crystal; symmetry; system; functional; remark; formation energy E_f of the defect with charge +1 for a Fermi level at the top of the valence band [eV]
Li2GaAlSe4; I-4; Ga on Al's site, in the growth that favours it most; ML-r2SCAN+rVV10 with HSE06 band edges; further charges may be stable; -0.1